Neural-network predictions for real and hypothetical materials (not calculations).

Formula & Symmetry & Method & Hole effective mass [m0] \\
\hline
Sm2AsN & P2/c & ML-r²SCAN & 0.35 \\
orthorhombic BaSrMgP$_2$ & Cmc2$_1$, No. 36 & ML-r2SCAN+rVV10 & 0.66 \\